Estimated by a model fitted to DFT

| Formula | Functional | Separation work [J/m2] |
|---|---|---|
| Cmcm HfTe5(010) on P6/mmm NbAu2(10-10) | estimated r2SCAN+rVV10 | 1.9 |
| Pnma HfSi(001) deposited on Im-3m Li(110) | estimated r2SCAN+rVV10 | 1.8 |